formula	symmetry	functional	remark	highest zone-center phonon frequency [cm-1]
CsBi2VO6	Cc	ML-HSE06	without LO-TO splitting	909
LaHfF7	P21/m	ML-r2SCAN	without LO-TO splitting	601
Ca4La2Ti2PN3	P-1	ML-r2SCAN	without LO-TO splitting	585
Li9Ca10Ga3As6P6	Ibam	ML-r2SCAN	without LO-TO splitting	431
Fe3SeF7	Cm	ML-r2SCAN	without LO-TO splitting	561
GaSiSeS2	Cc	ML-r²SCAN+rVV10	without LO-TO splitting	591
Sm2MnCoO6	P21/c	ML-HSE06	without LO-TO splitting	644
Mg3(BS3)F3	P63/m	ML-r2SCAN	without LO-TO splitting	1087
InGa7O12	P-1	ML-r2SCAN	without LO-TO splitting	771
TaW2Ge4	Immm	ML-r2SCAN	without LO-TO splitting	278
Mn2NbSe6	C2/m	ML-r²SCAN+rVV10	without LO-TO splitting	283
MgCd2Te3	Imm2	ML-r²SCANh	without LO-TO splitting	250